Formula, Symmetry, System, Method, Remark, Result
InxGa1−xAs (x = 0.5)/In0.1875Al0.5Ga0.3125P0.1875Sb0.8125 heterostructure grown on InP(001), -, -, ML-HSE06 with spin–orbit coupling, this method failed a lab check, electron barrier from the first layer into the second 0.91 eV
Zn3H12C16O11, Pc, -, ML-DFT (r2SCAN), -, static dielectric constant 4.23
Imma Zn2SnO4(100) [spinel (110)] on Pnma Sb2S3(100), -, -, ML-r²SCAN+rVV10, this method failed a lab check, work of separation 0.75 J/m²
monolayer MoSSe (Se side down) on Cu3Au(111), -, -, ML-r²SCAN+rVV10, -, unrelaxed work of separation 0.75 J/m²
rhombohedral MgO3Zr, "R3c, rhombohedral", interstitial N atom, "an ML model of the study of a defect (r²SCAN, against HSE06's band edges)", further charges may be stable, "defect's formation energy in mid-gap, under the growth that favours it 5.73 eV"
amorphous Nb0.9Zr0.1O2.45 on monolayer MoS2, -, -, ML-r²SCAN with hybrid band edges, a learned potential made the glass; this method failed a lab check, electron barrier 0.45 eV
tetragonal BaSe4Tl2, "P4/nbm, tetragonal", -, ML-DFT (r2SCAN), -, predicted band gap 1.18 eV
amorphous C89Cr4N7 at 3.162 g/cm³, -, -, ML-r²SCAN+rVV10, a learned potential made the glass, Young's modulus 673 GPa
tetragonal Al2Ca2Ge5Sb6, "I4/m, tetragonal", -, ML-r²SCAN+rVV10, -, electron effective mass 0.29 m_e
rhombohedral Ca2Ge3, "R-3m, rhombohedral", -, ML-PBEsol with spin–orbit coupling, -, resistivity at 300 K 53 μΩ cm
AlGaSb2(001)/AuGa2 interface, -, -, ML-DFT (r2SCAN), -, interface energy 0.52 J/m²
triclinic BaBi4HgPd6, "P-1, triclinic", -, ML-DFT (r2SCAN), -, formation energy -0.39 eV/atom
Cu3Au(111) deposited on ZrO2-terminated BaZrO3(001) (cubic perovskite type), -, -, ML-r²SCAN+rVV10 with HSE06 band edges, -, electron barrier 1.85 eV
(001) orthorhombic CaInNaSe4Zn surface, "Imma, orthorhombic", -, ML-DFT (r2SCAN), -, surface energy 0.34 J/m2
monoclinic ErNaO2, "P2_1/c, monoclinic", "Er–Na exchange defect, charge: 0", ML-DFT (r2SCAN), -, energy to exchange two nearby atoms 1.49 eV
triclinic C14H20CoCuN4O12, "P-1, triclinic", -, ML-r²SCAN+rVV10, -, formation energy -0.56 eV/atom
orthorhombic CsF7Tl2, "Cmmm, orthorhombic", -, ML-DFT (r2SCAN), -, electron effective mass 0.52 m_e
monoclinic HMn3O5Sc, "C2/m, monoclinic", -, ML-DFT (r2SCAN), -, mean lattice thermal conductivity with one isotope of each element at 300 K by the Boltzmann equation in r2SCAN 6.5 W/(m K)
orthorhombic NaO3RbTi, "Cmcm, orthorhombic", -, ML-DFT (r2SCAN), -, static dielectric constant 10.3
NASICON Na4O12Si3Zr2, -, -, ML-DFT (r2SCAN), -, hole mass 2.18 m_e
In0.1875Al0.375Ga0.4375As/In0.8125Ga0.1875As0.0625P0.9375 heterostructure grown on In0.25Al0.75As(001), -, -, ML-HSE06 with spin–orbit coupling, this method failed a lab check, electron barrier from the first layer into the second -0.25 eV
A15 W, -, single niobium impurity atom, ML-DFT (r2SCAN), -, heat of solution from its element 0.05 eV
amorphous As21Ge8Se46S25, -, -, ML-r²SCAN+D3, a learned potential made the glass, formation energy -0.06 eV/atom
RhPb2 on N-terminated diamond(001), -, -, ML-r²SCAN with HSE06 band edges, this method failed a lab check, electron barrier 3.31 eV